compound; space group; functional; mean electron effective mass [m_e]
tetragonal AlLaMgSe4; I-4, No. 82; ML-r²SCAN+rVV10; 1.3
monoclinic NaPoS4; P21/c, No. 14; ML-r2SCAN; 0.8
S4I2O15; P1; ML-r²SCAN+rVV10; 3
monoclinic Ge4H2O3; P21/c, No. 14; ML-r²SCAN+rVV10; 0.9
rhombohedral Bi2CaPoO6; R3, No. 146; ML-r2SCAN; 1.1
PdPtF8; P-3; ML-HSE06; 4
tetragonal PtFe2V2Ba6O14; I-4, No. 82; ML-r²SCAN+U; 7
monoclinic Ta8TiLu7O32; C2, No. 5; ML-r2SCAN; 8
orthorhombic PaBa3F10; Cmcm, No. 63; ML-r2SCAN; 17
hexagonal ordered WTe0.5S1.5; P-6m2, No. 187; ML-r²SCAN+rVV10; 0.5
monoclinic C8H6N2O; P21/c, No. 14; ML-r2SCAN; 5
monoclinic C14H10CoN8O2; C2/m, No. 12; ML-r²SCAN+rVV10; 11
triclinic V4Ni2O9; P1, No. 1; ML-r²SCAN+U; 8
La2SO6; P2/c; ML-r2SCAN; 4
rhombohedral AgCuSc2Se3; R3m, No. 160; ML-r2SCAN; 0.9
tetragonal Cd3K4Br10; I4/mmm, No. 139; ML-r²SCAN+rVV10; 0.4